Calculated results with some random noise added

- alpha-Al2O3, substitutional C on the Al site with a single Ge atom replacing Al as its nearest neighbour: approximate HSE06 (remark: C_Al–Ge_Al(-6) has rearranged away from the named sites; some electrons of C_Al–Ge_Al(-6) may be the host's own; C_Al–Ge_Al(-6) may not be converged; the host may rearrange around C_Al(-3); some electrons of Ge_Al(-3) may be the host's own) binding energy at E_F = the conduction band's bottom 1.4 eV
- 3C-SiC, B at a site normally held by C next to B on the C sublattice: approximate HSE06 charge-conserving binding energy for B_C(0) + B_C(0) → B_C–B_C(0) 0.94 eV
- polar orthorhombic HfO2 in Pca21, substitutional Si on the Hf sublattice beside a N atom occupying an O site: approximate HSE06 complex binding energy for total charge +1 1.32 eV
- zinc-blende GaP in F-43m, Cd_Ga substitutional defect adjacent to O substituting for P: approximate HSE06 neutral-state association energy 2.61 eV
- alpha-GaN, indium substituting for gallium next to oxygen replacing a nitrogen atom: approximate HSE06 binding energy (Fermi level at the conduction band's bottom) 0.4 eV
- monoclinic ZrO2, Ge on Zr's site next to Mg on Zr's site: approximate HSE06 (remark: the host may rearrange around Ge_Zr–Mg_Zr(0)) reaction energy gain for Ge_Zr(0) + Mg_Zr(0) → Ge_Zr–Mg_Zr(0) 0.73 eV
- zinc-blende GaAs, Sn on the Ga sublattice adjacent to Sn on the Ga sublattice: approximate HSE06 binding energy at E_F = the valence band's top -0.32 eV